Surrogate-model predictions

- wurtzite GaN, (Be_i–H_i) defect complex: ML-predicted DFT-HSE06 binding energy (positive if they attract) (Be_i(+2) + H_i(-1) → Be_i–H_i(+1)) 2.06 eV
- wurtzite AlN in P63mc, Li on Al's site next to P on N's site: ML-predicted DFT-HSE06 binding energy (positive if they attract) (Li_Al(+1) + P_N(+3) → Li_Al–P_N(+4)) 5.85 eV